These calculated values have been blurred a little, so none is exact.

The approximate DFT-HSE06 value of the binding energy (neutral pair from neutral constituents, positive means attraction) for the (O(P) + V(P)) complex in cubic GaP (remark: the host may rearrange around O_P–v_P(0); O_P–v_P can rearrange into a lower defect; v_P can rearrange into a lower defect) is about 1.33 eV.
The approximate DFT-HSE06 result for the binding energy (neutral pair from neutral constituents, positive means attraction) of the (Al(Ga) + Be(Ga)) complex in monoclinic Ga2O3 is about 0.2 eV.
Estimated binding energy (neutral pair from neutral constituents, positive means attraction) for the (W(Hf) + V(Zr)) complex in monoclinic ordered Hf0.5Zr0.5O2 (Pc, an ordered alloy) (remark: v_Zr(0) can rearrange into a lower defect; the host may rearrange around v_Zr(0); v_Zr can rearrange into a lower defect; a level of W_Hf–v_Zr may be missing) (approximate DFT-HSE06): about 4.46 eV.
In the case of Ga on Zn's site next to Mg on Zn's site in InGaZnO4 (P2/m, an ordered alloy), the binding energy (neutral pair from neutral constituents, positive means attraction) from approximate DFT-HSE06 is 0.15 eV.
The entry for the (La(Hf) + Zr(Hf)) complex in o-HfO2 (Pca21) records the approximate DFT-HSE06 binding energy (neutral pair from neutral constituents, positive means attraction) as 0.03 eV.
Approximate DFT-HSE06 binding energy (neutral pair from neutral constituents, positive means attraction) for P on Ge's site next to Y on Ge's site in α-quartz GeO2 (P3121) (remark: Y_Ge can rearrange into a lower defect): about 5.13 eV.
If you need the binding energy (neutral pair from neutral constituents, positive means attraction) for a vacancy of Zn next to interstitial H in InGaZnO4 (P2/m, an ordered alloy) (remark: the host may rearrange around v_Zn(0)), approximate DFT-HSE06 gives about 3.5 eV.
In this work, the binding energy (neutral pair from neutral constituents, positive means attraction) for the (Mg(Si) + Mg(Si)) complex in quartz (SiO2) (P3221) (remark: Mg_Si–Mg_Si can rearrange into a lower defect; the host may rearrange around Mg_Si(0)) at the approximate DFT-HSE06 level is about 4.34 eV.
Our approximate DFT-HSE06 estimate of the binding energy (neutral pair from neutral constituents, positive means attraction) for the (Si(Zr) + Si(Zr)) complex in m-ZrO2 is 0.83 eV.
Applied to Al on Mg's site next to B on Mg's site in MgO (Fm-3m) (remark: Al_Mg–B_Mg can rearrange into a lower defect), approximate DFT-HSE06 gives the binding energy (neutral pair from neutral constituents, positive means attraction) as 0.91 eV.
